Estimated by a model fitted to DFT

At the surrogate HSE06 level, the first-neighbour pair formed by Na at an interstitial site and a single S atom replacing N in wurtzite AlN shows a binding energy (positive if they attract) (S_N(0) + Na_i(+1) → S_N–Na_i(+1)) of 0.22 eV.
According to ML-predicted HSE06, a nearest-neighbor pair of an extra, interstitial Be atom and In substituting for Ge in diamond-cubic Ge (Fd-3m) has an association energy for In_Ge(-1) + Be_i(+2) → In_Ge–Be_i(+1) of 0.86 eV.
At the estimated HSE06 level, interstitial Cr beside substitutional Zn on the Al sublattice in alpha-Al2O3 shows a binding energy for Zn_Al(-1) + Cr_i(+1) → Zn_Al–Cr_i(0) of 0.78 eV.
At the ML-HSE06 level, the Li_In-Ta_In complex in bixbyite In2O3 shows a complex binding energy, Li_In(-1) + Ta_In(+2) → Li_In–Ta_In(+1) of 1.23 eV.